# Output of a DFT surrogate for possibly hypothetical materials

Calculations on melt-quenched amorphous bismuth lithium oxide (Bi0.76Li0.24O1.26) with ML-r2SCAN+rVV10 (remark: a learned potential made the glass) yield a Young's modulus (Y) of 42.0 GPa. With ML-r2SCAN+U, we obtain for calcium chromate(V) (Amm2) a modulus of elasticity in shear of 36.7 GPa. Calculations on Al2Ni2AgCs5O10 (Fmm2) with ML-r2SCAN+U+rVV10 yield an E_f of -1.74 eV atom⁻¹. Calculations on a β-Al1.25In0.25Ga0.5O3/β-AlGa0.5In0.5O3 heterostructure, coherently strained to (−201)-oriented β-Al0.5Ga1.5O3 with an ML model of a dielectric-dependent hybrid + spin-orbit coupling (remark: this method failed a lab check) yield a CBO (β-AlIn0.5Ga0.5O3 − β-Al1.25In0.25Ga0.5O3) of -0.52 eV.